Machine-learning estimates, not calculations

{"formula": "Cu(111) with an Ir₃Si(001) overlayer", "xc": "ML-estimated r²SCAN+rVV10", "ideal work of separation (W_sep) [J/m2]": 4.23}
{"formula": "W-terminated W₂B(001) (CuAl2 structure) covered by Rh(111)", "xc": "ML-estimated r²SCAN+rVV10", "remark": "this method has passed no lab check, and failed one on pairs that react", "separation work [J/m2]": 6.26}
{"formula": "B₆O(011̄2) with a SrCu₂O₂(100) overlayer", "xc": "ML-estimated r²SCAN+rVV10", "ideal work of separation (W_sep) [J/m2]": 2.38}
{"formula": "HoHg(110) with a Zr₃Si(100) overlayer", "xc": "ML-estimated r²SCAN+rVV10", "ideal work of separation (W_sep) [J/m2]": 2.67}
{"formula": "InGaAs₂(001) [zincblende (100)] with a ZnCr₂O₄(100) overlayer", "xc": "ML-estimated r²SCAN+rVV10", "ideal work of separation (W_sep) [J/m2]": 1.54}
{"formula": "ZnTiO₃(101̄4) (ilmenite structure) covered by Hf(0001)", "xc": "ML-estimated r²SCAN+rVV10", "remark": "this method failed a lab check: a work of adhesion's change between two substrates", "separation work [J/m2]": 2.86}
{"formula": "Ir₂P(110) with a Bi(0001) overlayer", "xc": "ML-estimated r²SCAN+rVV10", "ideal work of separation (W_sep) [J/m2]": 1.4}
{"formula": "V₃Si(111) with an YGa₂(0001) overlayer", "xc": "ML-estimated r²SCAN+rVV10", "ideal work of separation (W_sep) [J/m2]": 3.24}
{"formula": "GaSe(0001) (P6₃/mmc) with a HfTe₃(001) overlayer", "xc": "ML-estimated r²SCAN+rVV10", "remark": "this method failed a lab check: work of separation", "ideal work of separation (W_sep) [J/m2]": 0.25}
{"formula": "Bi₂O₂S(110) with an Ag₃AsS₄(010) overlayer", "xc": "ML-estimated r²SCAN+rVV10", "ideal work of separation (W_sep) [J/m2]": 0.45}
{"formula": "P4/mmm MnPt(101) on Cmcm CrB(010)", "xc": "ML-estimated r²SCAN+rVV10", "ideal work of separation (W_sep) [J/m2]": 4.33}
{"formula": "Fd-3m YNi2(100) on Fm-3m SnTe(100)", "xc": "ML-estimated r²SCAN+rVV10", "remark": "this method failed a lab check: work of separation", "ideal work of separation (W_sep) [J/m2]": 2.46}
{"formula": "cubic CuI(100) with a BaSnO₃(110) overlayer", "xc": "ML-estimated r²SCAN+rVV10", "ideal work of separation (W_sep) [J/m2]": 0.75}
{"formula": "BiFeO₃(112̄0) with a HoRh(110) overlayer", "xc": "ML-estimated r²SCAN+rVV10", "remark": "this method failed a lab check: work of separation", "ideal work of separation (W_sep) [J/m2]": 3.25}
{"formula": "TaIrTe₄(001) with a Sc₂C(0001) overlayer", "xc": "ML-estimated r²SCAN+rVV10", "ideal work of separation (W_sep) [J/m2]": 1.78}
{"formula": "ZrSiS(001) with a NbP(103) overlayer", "xc": "ML-estimated r²SCAN+rVV10", "ideal work of separation (W_sep) [J/m2]": 0.55}